Properties predicted by machine learning for real and hypothetical materials (not calculations):

When Mg6Zn9In3FeIr4 [Pmmm] is calculated with ML-r2SCAN, the estimated bandgap is 0.00 eV. When BaSr2SiP2 [No. 14] is calculated with ML-r²SCAN+rVV10, the estimated bandgap is 0.51 eV. We ran ML-r2SCAN on In2Au2Se3S [No. 5] and found that its estimated bandgap is 1.63 eV. We ran ML-r2SCAN on Zr4Ga3Al [No. 25] and found that its estimated bandgap is 0.00 eV.